Within ML-DFT-r2SCAN, Ga$_{4}$SnTl$_{4}$ (#139) is found to have an ε$_{2}$ at 1.5 eV excluding the intraband (Drude) term of 40.
Ga$_{2}$Rh$_{9}$Zn$_{2}$ (#8) was studied in ML-DFT-r2SCAN, where its ε$_{2}$ at 1.5 eV excluding the intraband (Drude) term equals 48.
Within ML-DFT-r2SCAN, AlP$_{2}$Y (#99) is found to have an ε$_{2}$ at 1.5 eV excluding the intraband (Drude) term of 5.7.
Within ML-DFT-r2SCAN, BaNi$_{2}$Zr (#123) is found to have an ε$_{2}$ at 1.5 eV excluding the intraband (Drude) term of 19.
Fe$_{4}$PdPt$_{3}$ (#47) was studied in ML-DFT-r2SCAN, where its ε$_{2}$ at 1.5 eV excluding the intraband (Drude) term equals 27.
Be$_{2}$Mg (#227) was studied in ML-DFT-r2SCAN, where its ε$_{2}$ at 1.5 eV excluding the intraband (Drude) term equals 34.
Within ML-DFT-r2SCAN, Al$_{3}$Ga$_{3}$In$_{2}$Ni (#189) is found to have an ε$_{2}$ at 1.5 eV excluding the intraband (Drude) term of 56.
Within ML-DFT-r2SCAN, AlCoSbSc (#216) is found to have an ε$_{2}$ at 1.5 eV excluding the intraband (Drude) term of 23.
GaIrNiTi (#119) was studied in ML-DFT-r2SCAN, where its ε$_{2}$ at 1.5 eV excluding the intraband (Drude) term equals 27.
GdIn$_{3}$ (#221) was studied in ML-DFT-r2SCAN, where its ε$_{2}$ at 1.5 eV excluding the intraband (Drude) term equals 39.
As$_{2}$N$_{4}$Ta$_{2}$Zr$_{3}$ (#139) was studied in ML-DFT-r2SCAN, where its ε$_{2}$ at 1.5 eV excluding the intraband (Drude) term equals 14.
Within ML-DFT-r2SCAN, Au$_{2}$Ga$_{4}$Ru (#12) is found to have an ε$_{2}$ at 1.5 eV excluding the intraband (Drude) term of 21.